These calculated values have been blurred a little, so none is exact

| crystal | space group | system | method | remark | result |
|---|---|---|---|---|---|
| diamond-cubic Ge | Fd-3m | C on Ge's site next to Ga on Ge's site | approximate HSE06 | - | binding energy (positive if they attract) (Fermi level at the conduction band's bottom) 0.6 eV |
| cubic diamond (C) | - | one O atom in place of a host C atom and the P-on-C substitution side by side | approximate HSE06 | - | stabilization energy of the pair in O_C(-1) + P_C(0) → O_C–P_C(-1) 5.37 eV |
| wurtzite AlN | - | Ca replacing an Al atom next to a missing Al atom | approximate HSE06 | the host may rearrange around Ca_Al–v_Al(0); Ca_Al–v_Al can rearrange into a lower defect; v_Al can rearrange into a lower defect | pair binding energy (Ca_Al(0) + v_Al(0) → Ca_Al–v_Al(0)) 1.61 eV |
| h-BN | - | vacancy left by a missing N atom adjacent to the C_N substitutional defect | approximate HSE06 | C_N–v_N(0) has rearranged away from the named sites | binding energy (positive if they attract) (between neutral defects) 2.62 eV |
| SiGe, ordered as zinc blende (the real alloy is random) | - | empty Si lattice site as a nearest neighbour of B at a site normally held by Ge | approximate HSE06 | - | fixed-charge binding energy for B_Ge(-1) + v_Si(0) → B_Ge–v_Si(-1) -0.06 eV |
| alpha-GaN | - | indium substituting for gallium paired with indium substituting for gallium | approximate HSE06 | - | neutral binding energy 0.02 eV |
| silicon | - | nitrogen replacing a silicon atom beside a carbon atom occupying a silicon site | approximate HSE06 | - | binding energy of the -1 complex 0.8 eV |
| zinc-blende InP | F-43m | N replacing a P atom beside substitutional Be on the In sublattice | approximate HSE06 | - | binding energy at E_F = the conduction band's bottom -0.01 eV |
| In0.5Ga0.5As, with In and Ga in alternate (001) planes (the real alloy is mostly random) | - | one Te atom in place of a host As atom and the As monovacancy on neighbouring sites | approximate HSE06 | - | binding energy of the pair in charge state 0 0.35 eV |
| quartz-type GeO2 | - | Hf on Ge's site next to a vacancy of Ge | approximate HSE06 | Hf_Ge–v_Ge(-2) can rearrange into a lower defect; v_Ge can rearrange into a lower defect | fixed-charge binding energy for Hf_Ge(0) + v_Ge(-2) → Hf_Ge–v_Ge(-2) 1.76 eV |
| 3C-SiC | - | B_Si-O_C complex | approximate HSE06 | - | binding energy for E_F pinned at mid-gap 2.21 eV |
| β-Si3N4 | - | first-neighbour pair formed by an empty Si lattice site and C on the Si sublattice | approximate HSE06 | the host may rearrange around C_Si–v_Si(-1); C_Si–v_Si can rearrange into a lower defect; v_Si can rearrange into a lower defect | binding energy (positive if they attract) (C_Si(0) + v_Si(-1) → C_Si–v_Si(-1)) 2.12 eV |
| HfZrO4 | Pc | one W atom in place of a host Hf atom paired with the V_Hf defect at nearest-neighbour distance, an ordered alloy | approximate HSE06 | W_Hf–v_Hf can rearrange into a lower defect; v_Hf(0) can rearrange into a lower defect; the host may rearrange around v_Hf(0); v_Hf can rearrange into a lower defect; a level of W_Hf–v_Hf may be missing | neutral binding energy 4.52 eV |
| c-In2O3 | - | nearest-neighbour configuration of the In vacancy and the Ti_In substitutional defect | approximate HSE06 | the host may rearrange around Ti_In–v_In(+2); v_In(+2) can rearrange into a lower defect; the host may rearrange around v_In(+2) | equilibrium binding energy at the host's own trapped hole's level -0.32 eV |
| α-quartz SiO2 | - | S substituting for O as a nearest neighbour of Ge occupying one Si site | approximate HSE06 | Ge_Si–S_O(+3) may not be converged; the host may rearrange around Ge_Si–S_O(+3); S_O(+2) may not be converged; the host may rearrange around S_O(+2) | binding energy (positive if they attract) (Ge_Si(0) + S_O(+2) + h⁺ → Ge_Si–S_O(+3)) 1.6 eV |
| monoclinic ZrO2 | - | N_O-Sr_Zr pair | approximate HSE06 | - | fixed-charge binding energy (q = -1) 1.12 eV |